orthorhombic Ca2Si(100)/cubic CdTe(110) was studied in ML-r2SCAN+rVV10 with HSE06 band edges, where its valence band offset (Ca2Si relative to CdTe) equals 0.95 eV.